ML estimates for real and hypothetical materials (not simulated directly):

When melt-quenched amorphous Te$_{0.72}$B$_{0.21}$As$_{0.07}$ is calculated with ML-r²SCAN+rVV10 (remark: a learned potential made the glass), the formation energy is 0.06 eV/atom.
When KAsO$_{3}$ [P2$_{1}$/m] is calculated with ML-r²SCAN+rVV10, the mean electron effective mass is 0.60 m_e.
We ran ML-r²SCAN on arsenic in ruthenium at 750 K and found that its free energy of segregation to grain boundaries is -0.94 eV.
We ran ML-DD-r²SCANH with spin-orbit coupling on Zn$_{8}$In$_{3}$P$_{3}$Se$_{8}$ [I4/mmm] and found that its predicted band gap is 1.21 eV.